Estimated by a model fitted to DFT

crystal  functional  remark  ideal work of separation (W_sep) [J/m^2]
Bi(011̄2) grown on Ga₂AsP(100) [zincblende (110)]  surrogate r2SCAN+rVV10  this method failed a lab check: work of separation  0.7
PtSe₂(0001) grown on GaP(111)A  surrogate r2SCAN+rVV10  this method failed a lab check: work of separation  0.63
V₈N(100) grown on Lu₂O₃(110)  surrogate r2SCAN+rVV10  this method failed a lab check: work of separation  2.1
Cu₃Au(110) grown on NdZn(110)  surrogate r2SCAN+rVV10  -  2.84
FeRh(110) grown on Nb₂B₃(111)  surrogate r2SCAN+rVV10  -  3.87
BaPd(010) grown on Nb₃Au(110)  surrogate r2SCAN+rVV10  -  1.67
Ni₃Sn₄(100) grown on Mg₂NF(100)  surrogate r2SCAN+rVV10  this method failed a lab check: work of separation  1.65
Im-3m Na(110) on R-3m B6P(10-11)  surrogate r2SCAN+rVV10  this method failed a lab check: work of separation  1.76